Sr2ThMnO6 (I4/m) was studied in ML-r²SCAN+U, where its density-of-states mass of conduction electrons equals 2.55 m_0. Within ML-r2SCAN, Sr2CoCu3O8 (Cc) is found to have a density-of-states mass of conduction electrons of 5.9 m_0. Rb2BaTa2O7 (I4/mmm) was studied in ML-r2SCAN, where its density-of-states mass of conduction electrons equals 1.21 m_0. AgAsTeO6 (I-4) was studied in ML-r2SCAN, where its density-of-states mass of conduction electrons equals 0.33 m_0. Sb2Te3 (Fdd2) was studied in ML-r²SCAN+rVV10, where its density-of-states mass of conduction electrons equals 0.54 m_0. Within ML-r²SCAN+rVV10, CoRu11O48 (P1) is found to have a density-of-states mass of conduction electrons of 9.4 m_0. Ni2MnGeO6 (P1) was studied in ML-r²SCAN+U, where its density-of-states mass of conduction electrons equals 3.3 m_0. CsCa2Co2F11 (Pca21) was studied in ML-r²SCAN+U, where its density-of-states mass of conduction electrons equals 26.7 m_0. K3BiPu2S6 (C2/m) was studied in ML-r2SCAN, where its density-of-states mass of conduction electrons equals 14.2 m_0. Lu6RuF12 (R-3) was studied in ML-r2SCAN, where its density-of-states mass of conduction electrons equals 11.6 m_0. Within ML-r²SCAN+rVV10, Ag2Te2O5 (P21/c) is found to have a density-of-states mass of conduction electrons of 1.74 m_0. LaTlS2 (Amm2) was studied in ML-r²SCAN+rVV10, where its density-of-states mass of conduction electrons equals 0.87 m_0.